Ti₆Hf₄Li₅N₁₅ in P1̄, no. 2 was studied in ML-DFT-r2SCAN, where its E_form equals -1.62 eV per atom.